Estimates, from a fitted model

# ML-estimated energy gap [eV]; ML-estimated tensile modulus [GPa]; ML-estimated bulk modulus [GPa]
La3InGe0.47Si0.03S7: 2.57, 71, 59
CuAl0.8Ga0.2Te2: 1.79, 62, 53
Ba4Mn2Co2AgO11: 1.27, 120, 110
Na2Cd3(SO3)4: 4.85, 49.9, 41
AlHSnSr: 0.54, 72, 40
CaKN: 1.49, 53, 48
Cs3Bi1.25Sb0.75Br9: 2.41, 18.4, 14
Cs2SnI5.86Br0.14: 1.30, 13.1, 10